Values estimated by a neural network for materials that may not exist

Ir(001) on SrMoO4(001) (scheelite structure) by ML-r2SCAN+rVV10 with HSE06 band edges → n-type Schottky barrier height 1.40 eV
SnO2(110) with a Bi(0001) overlayer by ML-r2SCAN+rVV10 with HSE06 band edges → n-type Schottky barrier height -0.47 eV
Pt(111) on TiO2(110) (rutile structure) by ML-r2SCAN+rVV10 with HSE06 band edges → n-type Schottky barrier height 0.74 eV
WO3(001) with a Ni(001) overlayer by ML-r2SCAN+rVV10 with HSE06 band edges → n-type Schottky barrier height 0.21 eV
HfSiO4(100) with an Ir(001) overlayer by ML-r2SCAN+rVV10 with HSE06 band edges → n-type Schottky barrier height 3.27 eV
tetragonal zirconia-type ZrO2(001) with a CuZn(110) overlayer by ML-r2SCAN+rVV10 with HSE06 band edges → n-type Schottky barrier height 1.11 eV
Pt3Sn(111) on YAlO3(100) (orthorhombic perovskite structure) by ML-r2SCAN+rVV10 with HSE06 band edges → n-type Schottky barrier height 3.87 eV
Ga(010) on Hf-ended SrHfO3(010) (orthorhombic perovskite structure) by ML-r2SCAN+rVV10 with HSE06 band edges → n-type Schottky barrier height 2.36 eV
Tl(0001) on MgGa2O4(001) (spinel structure) by ML-r2SCAN+rVV10 with HSE06 band edges → n-type Schottky barrier height 1.06 eV
Sr-ended SrZrO3(101) with a Zn(0001) overlayer by ML-r2SCAN+rVV10 with HSE06 band edges → n-type Schottky barrier height 1.76 eV
W(110) on CuAlO2(01−12) (delafossite structure) by ML-r2SCAN+rVV10 with HSE06 band edges → n-type Schottky barrier height 1.86 eV
Li2SiO3(100) with a Pt(001) overlayer by ML-r2SCAN+rVV10 with HSE06 band edges → n-type Schottky barrier height 3.98 eV